AgZn3 [P63/mmc] was studied in ML-r²SCAN, where its enthalpy of formation equals 0.0 eV per atom. Within ML-r²SCAN, Mg₂Pd₅Pt₅ [C2/m, monoclinic] is found to have an enthalpy of formation of -0.4 eV per atom.